Approximate values from a learned model (not first-principles results):

We ran ML-DFT (r2SCAN) on intermetallic ScCuPt₂ (P4/mmm, No. 123) and found that its Fermi-level density of states g(EF) in the presence of SOC is 0.157 per eV per atom.